Predictions of a model fitted to DFT:

We ran ML-r²SCAN+rVV10 on TaZr₂Se₄S₂ in R3m and found that its elastic constant (C11) is 138 GPa.

When HfPTe₄ in P2/m is calculated with ML-r²SCAN+rVV10, the reflectance (550 nm) is 39.7 %.

We ran ML-r²SCAN+rVV10 on the PrHg(110) (Pm3̄m)/Ca₃WO₆(001) (P2₁/c) interface, lattice match 3 and found that its shortest distance across is 2.31 Å.

When La2Pt2Si3 in Cmcm is calculated with ML-r2SCAN meta-GGA, the unscreened plasma energy of free electrons is 2.34 eV.